Estimated by a model fitted to DFT

Formula & Space group & System & Method & Remark & Result \\
\hline
2H-AlN & - & one Na atom in place of a host Al atom immediately neighbouring a single Cr interstitial & ML-predicted HSE06 & shallow levels aren't counted & transition level below conduction band (+3/+2) 5.53 eV \\
wurtzite GaN & - & 1NN complex of F at an interstitial site with a single C atom replacing Ga & estimated HSE06 & shallow levels aren't counted & energy of the +1/0 transition below the conduction band bottom 2.27 eV \\
monoclinic HfO2 & P21/c & Ti substituting for Hf paired with a W_Hf substitution & surrogate HSE06 & shallow levels aren't counted & +2/+1 transition level relative to the CBM (downward) 2.79 eV \\
alpha-quartz SiO2 & P3221 & interstitial Cr atom in the first coordination shell of an interstitial Be atom & ML-HSE06 & shallow levels aren't counted & +3/+2 thermodynamic level below the CBM 5.3 eV \\